# Learned estimates of DFT results for known or invented materials

compound; space group; theory; result
CoSi₃; Pm3̄m; ML-DFT (r2SCAN); plasma energy 6.26 eV
B₃La₄Sn; R3̄m; ML-DFT (r2SCAN); plasma energy 3.06 eV
Y2Lu5MnGe6; Fmmm; ML-DFT (r2SCAN); plasma energy 1.77 eV
CoGe; P213; ML-DFT (r2SCAN); plasma energy 1.24 eV
Ba₃CoCr₂Cu₂Pt; Pmma; ML-DFT (r2SCAN); plasma energy 1.95 eV
FeIn₂Pd₂Ta; I4̄2m; ML-r²SCAN, from the Fermi surface; average Drude plasma frequency 2.56 eV
Cu₃LaRh₃; Pmmn; ML-DFT (r2SCAN); plasma energy 3.11 eV
BiGe₄Te₅; Immm; ML-DFT (r2SCAN); plasma energy 4.32 eV
C₃TiZr₂; P3̄m1; ML-DFT (r2SCAN); plasma energy 3.52 eV
Ta13Nb2; P42/mnm; ML-DFT (r2SCAN); plasma energy 2.64 eV
Ge₂Rh₂Sr; P2₁/c; ML-DFT (r2SCAN); plasma energy 2.59 eV
GeOsPa; Pnma; ML-DFT (r2SCAN); plasma energy 1.88 eV
NY₂; P3̄m1; ML-r²SCAN+rVV10; plasma energy 2.62 eV
IrAu5Zn6; C2/m; ML-DFT (r2SCAN); plasma energy 6.23 eV
NdO₅Ru₂; P2/c; ML-DFT (r2SCAN); plasma energy 1.14 eV
Mg20Ta2Fe3NiPd6; P3m1; ML-DFT (r2SCAN); plasma energy 2.34 eV
KGaGeTe3; Cmcm; ML-r²SCAN+rVV10; plasma energy 0.90 eV
Ca₄CuRh; C2/c; ML-DFT (r2SCAN); plasma energy 2.76 eV
Sc4C2SbGa; P-6m2; ML-DFT (r2SCAN); plasma energy 4.53 eV
Cu₄P₂Y; P4₂/mnm; ML-DFT (r2SCAN); plasma energy 3.84 eV
C₅Ta₆; P3₁12; ML-DFT (r2SCAN); plasma energy 2.73 eV
Ga₁₂Hf₃Ni₁₃Zn₄Zr₆; P6̄m2; ML-DFT (r2SCAN); plasma energy 2.42 eV
Al15Fe2Bi3Pd60; P4/mmm; ML-DFT (r2SCAN); plasma energy 2.80 eV
Ag₇CrNi₄; P1̄; ML-DFT (r2SCAN); plasma energy 3.72 eV